# Properties predicted by machine learning for possibly hypothetical materials (not calculations)

## tetragonal Ba7Li6Ce3YAuSe19 [I-4, No. 82], T/K = 300
ML-r2SCAN+rVV10 results
coherence contribution to lattice thermal conductivity in percent: 20.1